Learned estimates of DFT results for possibly hypothetical materials

Hf4InGeC2 (space group P-6m2) was studied in ML-r²SCAN, where its reflectivity at 650 nm equals 52.5 %.
Within ML-r²SCAN, MnAl3CrRh3 (space group Pca21, orthorhombic) is found to have a reflectivity at 650 nm of 53.3 %.